Estimates from a network trained on simulations for real and hypothetical materials (not calculations)

NaO16Sb7 [P4_2nm] was studied in ML-r²SCAN, where its electronic contribution to the dielectric constant from r2SCAN equals 4.66.
B6Ba4O20Sr3 [Fdd2] was studied in ML-r²SCAN, where its optical permittivity ε_opt equals 2.93.
Within ML-HSE06, SrCe(BO3)2 [Pmc21] is found to have an optical permittivity ε_opt of 3.64.
Within ML-HSE06, F2FrLi [C2/c] is found to have an optical permittivity ε_opt of 2.24.
Fe2(HNO3)F2 [Pnma] was studied in ML-r²SCAN+U and HSE06, where its optical permittivity ε_opt equals 2.87.
lithium phosphide [P6_3/mmc] was studied in ML-r²SCAN, where its optical permittivity ε_opt equals 6.22.
Ca2CrF6 [P1] was studied in ML-HSE06, where its optical permittivity ε_opt equals 2.18.
PtAuF6 [P1] was studied in ML-r²SCAN, where its electronic contribution to the dielectric constant from r2SCAN equals 4.32.
Within ML-r²SCANh, BiCaO5Sb [Pbca] is found to have an optical permittivity ε_opt of 3.94.
Within ML-HSE06, on the structure from r²SCAN+rVV10, ordered Se0.75S0.25N2 [P3_1] is found to have an electronic contribution to the relative permittivity at the HSE06 level of 4.14.
AgCaS3Tb [Cmcm] was studied in ML-r²SCAN and r²SCAN+rVV10, where its optical permittivity ε_opt equals 6.04.
Within ML-r²SCAN and r²SCAN+rVV10, Ba3Si2As4 [C2/c] is found to have an optical permittivity ε_opt of 8.7.
Within ML-r²SCAN, Be2Te3Zn [Imm2] is found to have an optical permittivity ε_opt of 7.18.
MoN4Sr3 [P-62m] was studied in ML-r²SCAN, where its optical permittivity ε_opt equals 4.95.
Within ML-HSE06, calcium nitride hydride [R-3m] is found to have an optical permittivity ε_opt of 4.66.
Within ML-r²SCAN and r²SCAN+rVV10, ordered Mg0.25Hg0.75Te [P-43m] is found to have an optical permittivity ε_opt of 10.6.
Within ML-r²SCAN, Ba4O36Pb3Si12Ti [P312] is found to have an electronic contribution to the dielectric constant from r2SCAN of 3.16.
lutetium(III) hydroxide [P6_3/m] was studied in ML-HSE06, where its optical permittivity ε_opt equals 3.05.
Within ML-r²SCAN, HfI6O18Rb2 [R-3] is found to have an optical permittivity ε_opt of 3.71.
Within ML-r²SCAN, In2TiO5 [Pnma] is found to have an optical permittivity ε_opt of 4.92.
Within ML-r²SCAN, ordered Sc2Al0.5In1.5GaS5 [Cm] is found to have an optical permittivity ε_opt of 8.5.
Within ML-r²SCAN, Sr2HoPO6 [P21/c] is found to have an optical permittivity ε_opt of 3.60.
Within ML-HSE06, AsNSr2Zn [P2_1/m] is found to have an optical permittivity ε_opt of 7.15.
Within ML-HSE06, on the structure from r²SCAN, gadolinium pyrosilicate [Pnma] is found to have an optical permittivity ε_opt of 3.10.
Within ML-HSE06, Mn4CrF10 [R-3m] is found to have an optical permittivity ε_opt of 2.28.
O16Pb6Sn2Ti3 [Pccm] was studied in ML-HSE06, where its optical permittivity ε_opt equals 5.58.
Within ML-HSE06, PbAgF6 [P-1] is found to have an optical permittivity ε_opt of 2.76.
F9Ga2RbTe6 [P1] was studied in ML-r²SCAN, where its electronic contribution to the dielectric constant from r2SCAN equals 4.94.
Within ML-r²SCAN, Na8Mo2Se5S5 [Pca21] is found to have an electronic contribution to the dielectric constant from r2SCAN of 4.72.
Within ML-r²SCAN, strontium scandate [Fd-3m] is found to have an optical permittivity ε_opt of 3.87.
Within ML-HSEsol, Ga3HN4 [Pmn2_1] is found to have an optical permittivity ε_opt of 4.56.
Cs3ReO5 [Cmcm] was studied in ML-HSE06, where its optical permittivity ε_opt equals 3.04.